Machine-learning estimates, not calculations

At the ML-predicted r2SCAN+rVV10 level, the Pm3̄m HoTl(111)/P6₃/mmc C(0001) interface shows a work of interfacial separation of 0.74 J/m².
According to ML-predicted r2SCAN+rVV10, P63/mmc PdTe(0001) on Fm-3m Cs2SnCl6(100) (remark: this method failed a lab check: work of separation) has a work of interfacial separation of 0.15 J/m².
According to ML-predicted r2SCAN+rVV10, the Pmmn Ag₃Sn(001)/F4̄3m ZnTe(100) interface (remark: this method failed a lab check: work of separation) has a work of interfacial separation of 0.65 J/m².
According to ML-predicted r2SCAN+rVV10, the P6₃/mmc Tb(101̄0)/P4₂/n Nb₃Si(100) interface has a work of interfacial separation of 3.21 J/m².
According to ML-predicted r2SCAN+rVV10, Pbam Ru5Si3(100) on P-3m1 AgScSe2(10-10) (remark: this method failed a lab check: work of separation) has a work of interfacial separation of 2.35 J/m².
At the ML-predicted r2SCAN+rVV10 level, the P2₁3 CoSi(100)/P4₂/mnm V₈N(110) interface shows a work of interfacial separation of 4.58 J/m².
At the ML-predicted r2SCAN+rVV10 level, the Fm3̄m La(111)/R3̄ TiNb₃O₆(101̄1) interface (remark: this method failed a lab check: work of separation) shows a work of interfacial separation of 2.04 J/m².
According to ML-predicted r2SCAN+rVV10, the Fm3̄m ThSe(100)/R3̄m PdCoO₂(011̄2) interface has a work of interfacial separation of 3.06 J/m².
According to ML-predicted r2SCAN+rVV10, P6/mmm ScB2(0001) on Cmc21 BaZnF4(010) (remark: this method failed a lab check: work of separation) has a work of interfacial separation of 0.72 J/m².
At the ML-predicted r2SCAN+rVV10 level, the P6₃mc MoN(101̄1)/P6̄m2 WC(101̄1) interface shows a work of interfacial separation of 6.11 J/m².
At the ML-predicted r2SCAN+rVV10 level, P63/mmc MnTe(10-10) on Fm-3m CaS(100) shows a work of interfacial separation of 0.31 J/m².
At the ML-predicted r2SCAN+rVV10 level, the Fd3̄m YRh₂(110)/I4̄2m V₃S(110) interface shows a work of interfacial separation of 3.52 J/m².
At the ML-predicted r2SCAN+rVV10 level, the I4/mmm TiAl₃(001)/Pm3̄m ScPt₃(100) interface shows a work of interfacial separation of 5.93 J/m².
According to ML-predicted r2SCAN+rVV10, the P4₂/mnm MgF₂(110)/P3₁21 Te(101̄0) interface has a work of interfacial separation of 0.22 J/m².
According to ML-predicted r2SCAN+rVV10, the F4̄3m GaP(110)/C2/m MgV₂O₆(001) interface has a work of interfacial separation of 0.58 J/m².
According to ML-predicted r2SCAN+rVV10, the Zn(0001)/VC(110) interface (remark: this method has passed no lab check, and failed one on pairs that react) has a work of separation (WoS) of 2.66 J/m².
According to ML-predicted r2SCAN+rVV10, the Cmcm BaPd(010)/P4̄m2 InGaSb₂(001) [zincblende (100)] interface (remark: this method failed a lab check: work of separation) has a work of interfacial separation of 1.58 J/m².
According to ML-predicted r2SCAN+rVV10, Fm-3m Pd(110) on Fd-3m LaRh2(110) has a work of interfacial separation of 4.26 J/m².
According to ML-predicted r2SCAN+rVV10, Pm-3m TbHg(111) on Pm-3m PdCu3(110) has a work of interfacial separation of 3.05 J/m².
At the ML-predicted r2SCAN+rVV10 level, Pm-3m LaZn(100) on Fd-3m YPt2(100) shows a work of interfacial separation of 3.09 J/m².
According to ML-predicted r2SCAN+rVV10, the Cmc2₁ MoP₂(010)/P6₃mc CdSe(112̄0) interface (remark: this method failed a lab check: work of separation) has a work of interfacial separation of 0.39 J/m².
At the ML-predicted r2SCAN+rVV10 level, the Pt₃Sn(111)/N-terminated tungsten carbide-type TaN(101̄2) interface (remark: this method has passed no lab check, and failed one on pairs that react) shows a work of separation (WoS) of 2.04 J/m².
At the ML-predicted r2SCAN+rVV10 level, the C2/m Ta₂Te₃(201̄)/F4̄3m CdS(110) interface (remark: this method failed a lab check: work of separation) shows a work of interfacial separation of 0.26 J/m².
According to ML-predicted r2SCAN+rVV10, the Fm3̄m Pd(100)/Fm3̄m InTe(100) interface has a work of interfacial separation of 2.39 J/m².